Estimates for ideal, clean interfaces

ML-estimated r2SCAN+rVV10 predicts that Pmmn CuTe(001) on P-6m2 WC(11-20) has a work of separation of 1.23 J/m². ML-estimated r2SCAN+rVV10 gives Pm-3m ScPt(110) on P21/c MoO2(100) a work of separation of 2.73 J/m². ML-estimated r2SCAN+rVV10 gives Cd2GeAs4(100) on top of Cu2CdSiS4(010) a work of separation of 0.62 J/m². ML-estimated r2SCAN+rVV10 gives YPt2(111) on top of Ba3P2O8(0001) (remark: this method failed a lab check: work of separation) a work of separation of 1.54 J/m². ML-estimated r2SCAN+rVV10 gives YB2(10-11) on top of CoSi(100) a work of separation of 2.84 J/m². ML-estimated r2SCAN+rVV10 gives Pnma Pt3Ge2(100) on Fm-3m PtIn2(111) a work of separation of 2.28 J/m². ML-estimated r2SCAN+rVV10 predicts that In(110) on top of Cu2ZnSnS4(001) (remark: this method failed a lab check: work of separation) has a work of separation of 1.52 J/m². ML-estimated r2SCAN+rVV10 predicts that GeS(100) on top of Sn2S3(001) has a work of separation of 0.29 J/m². ML-estimated r2SCAN+rVV10 predicts that ThGe(100) on top of CdSnAs2(100) (remark: this method failed a lab check: work of separation) has a work of separation of 1.28 J/m². ML-estimated r2SCAN+rVV10 predicts that Nd2O3(0001) on top of Cu2HgSiSe4(010) has a work of separation of 0.73 J/m². ML-estimated r2SCAN+rVV10 gives Pm-3m HfRu(110) on I41/a ZrGeO4(112) (remark: this method failed a lab check: work of separation) a work of separation of 3.43 J/m². ML-estimated r2SCAN+rVV10 predicts that Os(0001) on top of Cu6Sn5(100) has a work of separation of 3.38 J/m². ML-estimated r2SCAN+rVV10 gives the interface between Pb(001) and scheelite-type BaWO4(101) (remark: this method failed a lab check: a work of adhesion's change between two substrates) a work of separation of 0.33 J/m². ML-estimated r2SCAN+rVV10 gives Fe3O4(111) on top of SrMg(100) a work of separation of 2.59 J/m². ML-estimated r2SCAN+rVV10 gives I4/mmm WSi2(101) on Pm-3m Ni3Si(111) a work of separation of 4.12 J/m². ML-estimated r2SCAN+rVV10 predicts that Cu(110) on top of NaN3(01-12) (remark: this method failed a lab check: work of separation) has a work of separation of 0.65 J/m².